Machine-learning estimates for materials that may not exist.

Compound; Functional; Remark; Electron injection barrier [eV]
quartz-type aluminum arsenate (0001) covered by face-centered cubic aluminum(100); ML-r2SCAN+rVV10 with HSE06 band edges; this method failed a lab check; 0.62
monoclinic ScAl3N4(010) [wurtzite (11-20)] covered by cubic TiW(100) [bcc (100)]; ML-r2SCAN+rVV10 with HSE06 band edges; this method failed a lab check; 1.99
wurtzite-derived Mg2PN3(100) covered by tetragonal Ti5Te4(110); ML-r2SCAN+rVV10 with HSE06 band edges; this method failed a lab check; 3.25
orthorhombic palladium tetrafluoride (100) covered by monoclinic molybdenum dioxide (010); ML-r2SCAN+rVV10 with HSE06 band edges; this method failed a lab check; 0.91
tetragonal HgCdTe2(001) [zincblende (100)] covered by hexagonal scandium diboride (0001); ML-r2SCAN+rVV10 with HSE06 band edges; this method failed a lab check; -0.44
hexagonal lanthanum fluoride selenide (10-12) covered by orthorhombic Pd3S(001), lattice match 2; ML-r2SCAN+rVV10 with HSE06 band edges; this method failed a lab check; 0.89
Pnma Cr3C2(001) on P63/mmc GaS(0001); ML-r2SCAN+rVV10 with HSE06 band edges; this method failed a lab check; 0.74
tetragonal Ba4Sb2O(001) covered by hexagonal chromium aluminum carbide (0001); ML-r2SCAN+rVV10 with HSE06 band edges; this method failed a lab check; -0.13
Pm-3m ErMg(110) on C2/m GaTe(20-1); ML-r2SCAN+rVV10 with HSE06 band edges; "this method failed a lab check; 4f levels left out"; 0.99
P63/mcm Zr5Al3C(10-10) on F-43m BeS(110); ML-r2SCAN+rVV10 with HSE06 band edges; this method failed a lab check; 1.24
zinc-blende boron nitride (110) covered by CaCu5-type YCo5(0001); ML-r2SCAN+rVV10 with HSE06 band edges; this method failed a lab check; 3.00
hexagonal tungsten diselenide (0001) covered by cubic lanthanum(100); ML-r2SCAN+rVV10 with HSE06 band edges; this method failed a lab check; 0.48
hexagonal tungsten disulfide (0001) covered by hexagonal hafnium(0001); ML-r2SCAN+rVV10 with HSE06 band edges; this method failed a lab check; 0.69
matlockite-type neodymium oxychloride (001) covered by orthorhombic copper diselenide (001); ML-r2SCAN+rVV10 with HSE06 band edges; "this method failed a lab check; 4f levels left out"; 3.23
R32 Ni3S2(10-11) on Fd-3m ZnRh2O4(100); ML-r2SCAN+rVV10 with HSE06 band edges; this method failed a lab check; 1.60
monoclinic arsenic triselenide (010) covered by D8m pentatungsten trisilicide (110); ML-r2SCAN+rVV10 with HSE06 band edges; this method failed a lab check; 1.26
P4/nmm CuMnAs(001) on P-4m2 AlInP2(100) [zincblende (110)]; ML-r2SCAN+rVV10 with HSE06 band edges; this method failed a lab check; 1.04
rhombohedral IGZO(11-20) covered by hexagonal Zr5Si3(10-10); ML-r2SCAN+rVV10 with HSE06 band edges; this method failed a lab check; -0.16
cubic silicon(111) covered by monoclinic zirconium tritelluride (10-1); ML-r2SCAN+rVV10 with HSE06 band edges; this method failed a lab check; 0.47
bixbyite gadolinium oxide (110) covered by monoclinic Co2Al9(001); ML-r2SCAN+rVV10 with HSE06 band edges; "this method failed a lab check; 4f levels left out"; 1.08
orthorhombic Na3AgO2(110) covered by tetragonal MnGa(001); ML-r2SCAN+rVV10 with HSE06 band edges; this method failed a lab check; 0.63
Fm-3m ThP(100) on I-42m Cu2ZnSiTe4(103); ML-r2SCAN+rVV10 with HSE06 band edges; this method failed a lab check; 0.37
chalcopyrite CaGeN2(110) covered by CaCu5-type ThIr5(0001); ML-r2SCAN+rVV10 with HSE06 band edges; this method failed a lab check; 2.27
P4/mmm CuAu(101) on P63/m Si3N4(10-10); ML-r2SCAN+rVV10 with HSE06 band edges; this method failed a lab check; 4.21
Im-3m Cs(110) on Fm-3m BaS(100); ML-r2SCAN+rVV10 with HSE06 band edges; this method failed a lab check; 0.02
tetragonal BaAl2Te4(100) covered by cubic lanthanum tristannide (100); ML-r2SCAN+rVV10 with HSE06 band edges; this method failed a lab check; 0.15
wolframite-type zinc tungstate (010) covered by orthorhombic niobium monoboride (001); ML-r2SCAN+rVV10 with HSE06 band edges; this method failed a lab check; 0.32
P-6m2 MoP(10-10) on Fm-3m Ag2O(110); ML-r2SCAN+rVV10 with HSE06 band edges; this method failed a lab check; -0.04
tetragonal copper aluminum disulfide (110) covered by 3C-Ag(111), lattice match 2; ML-r2SCAN+rVV10 with HSE06 band edges; this method failed a lab check; 1.70
tetragonal praseodymium oxychloride (001) covered by orthorhombic hafnium monosilicide (110); ML-r2SCAN+rVV10 with HSE06 band edges; "this method failed a lab check; 4f levels left out"; 1.62
cubic germanium(100) covered by tetragonal Hf3Te2(001); ML-r2SCAN+rVV10 with HSE06 band edges; this method failed a lab check; 0.69
rhombohedral lithium tantalate (11-20) covered by monoclinic molybdenum ditelluride (001); ML-r2SCAN+rVV10 with HSE06 band edges; this method failed a lab check; 1.73